Surrogate-model predictions

When Ni(111) on top of spinel-structured MgAl$_2$O$_4$(001) is calculated with ML-estimated r2SCAN+rVV10 (remark: this method failed a lab check: a work of adhesion's change between two substrates), the work of separation (WoS) is 1.12 J/m2.